Estimates only: a machine-learned model predicted what each named method would give, and no value below is a calculation or measurement. Some random noise has been added.

At the surrogate HSE level, the binding energy Eb for neutral defects (positive means attraction) for the silver interstitial neighboring calcium substituting for indium in CuAu-type In0.5Ga0.5As (ordered alloy phase) is about 1.1 eV.
Note that the surrogate HSE complex binding energy (neutral pair from neutral constituents, positive means attraction) for an O self-interstitial adjacent to Ge on the Al site in alpha-Al<sub>2</sub>O<sub>3</sub> is 3.3 eV.
Method: surrogate HSE; property: Eb for neutral pair from neutral constituents (energy cost of separating the pair); structure: a Zn–Ag defect pair (Zn_i–Ag_i) in ZnO; value: 0.6 eV.
Property: complex binding energy for neutral pair from neutral constituents (positive = bound); system: a defect pair of Nb in an interstitial position and Pt in an interstitial position (Nb_{i}–Pt_{i}) in ceria (CeO2) (Fm-3m); surrogate HSE value: 0.6 eV.
Our surrogate HSE estimate of the complex binding energy (energy released on pairing) for neutral pair from neutral constituents for Sb on Al's site next to Sn on Al's site in wurtzite AlN (P63mc) is 0.6 eV.
The predicted Eb for neutral defects (isolated defects minus complex) for O_N–Ni_i in c-boron nitride, using surrogate HSE, is 2.7 eV.
Q: What is the surrogate HSE pairing energy (neutral pair from neutral constituents, positive = bound) for S on O's site next to Te on O's site in Si2N2O (Cmc21)? A: about -0.6 eV.
The association energy (neutral defects, > 0 is attractive) for a pair made of a gallium-on-magnesium substitution and a lithium interstitial in B1 magnesium oxide, according to surrogate HSE, is 0.9 eV.
